Machine-learning estimates, not calculations

According to estimated r2SCAN+rVV10, P6/mmm Li3N(11-20) on I-42m Ag2ZnSnS4(110) has an ideal work of separation of 1.44 J m⁻². At the estimated r2SCAN+rVV10 level, Pnma NiSi(111) on P63/mmc Hf(10-10) shows an ideal work of separation of 4.3 J m⁻². According to estimated r2SCAN+rVV10, the KDyS2 (10-14) [R-3m]/ZrCoBi (110) [F-43m] interface has an ideal work of separation of 1.01 J m⁻². At the estimated r2SCAN+rVV10 level, the V (100) [Im-3m]/Ni3P (100) [I-4] interface shows an ideal work of separation of 5.08 J m⁻². According to estimated r2SCAN+rVV10, the HfB2 (11-20) [P6/mmm]/NdCd (100) [Pm-3m] interface has an ideal work of separation of 3.49 J m⁻². At the estimated r2SCAN+rVV10 level, a Re (0001) coating on NiSi2 (110) (fluorite type) (remark: this method has passed no lab check, and failed one on pairs that react) shows an ideal work of separation of 4.15 J m⁻². According to estimated r2SCAN+rVV10, the Ca3VN3 (100) [Cmcm]/SiO2 (110) [I-42d] interface has an ideal work of separation of 2.31 J m⁻². At the estimated r2SCAN+rVV10 level, the Mo (110) [Im-3m]/MoO3 (100) [Pnma] interface (remark: this method failed a lab check: work of separation) shows an ideal work of separation of 2.51 J m⁻².